At the ML-r²SCAN level, tetragonal ZrCu2B5 (114) [I4/mmm] shows a directionally averaged tensile surface stress of 3.41 N/m.
At the ML-r²SCAN level, monoclinic Lu5V2BiRu2O18 (11-1) [C2/m] shows a directionally averaged tensile surface stress of 0.72 N/m.
According to ML-r2SCAN+rVV10, orthorhombic Y4O4S3 (100) [Amm2] has a directionally averaged tensile surface stress of 0.49 N/m.
At the ML-r²SCAN level, rhombohedral W5B4C3 (11-20) [R3m] shows a directionally averaged tensile surface stress of 2.62 N/m.
According to ML-r²SCAN, rhombohedral Y5SbTe4 (0001) [R-3m] has a directionally averaged tensile surface stress of 0.80 N/m.
At the ML-r²SCAN level, hexagonal Ni4Al5 (10-10) [P63/mmc] shows a directionally averaged tensile surface stress of 1.66 N/m.
According to ML-r²SCAN, trigonal ordered Ga0.2Al0.8As (11-20) [P3m1] has a directionally averaged tensile surface stress of 0.60 N/m.
According to ML-r2SCAN+rVV10, monoclinic Ba2SiTe2Se2 (100) [P21/m] has a directionally averaged tensile surface stress of 0.20 N/m.
According to ML-r²SCAN, tetragonal Ru2CuSi (110) [I4/m] has a directionally averaged tensile surface stress of 2.67 N/m.
At the ML-r2SCAN+U level, triclinic ordered Mg0.5Zn1.5Ru3O8 (011) [P1] shows a directionally averaged tensile surface stress of 0.05 N/m.
At the ML-r²SCAN level, orthorhombic Y3Mg2Cu3 (021) [Cmcm] shows a directionally averaged tensile surface stress of 0.60 N/m.
According to ML-r²SCAN, orthorhombic InRh3Ge2 (101) [Imma] has a directionally averaged tensile surface stress of 1.85 N/m.